{"compound": "(312)-oriented tetragonal CaAu4As3 surface", "space_group": "P4/mmm, No. 123", "method": "ML-r2SCAN meta-GGA", "specific surface energy [J m⁻²]": 0.40}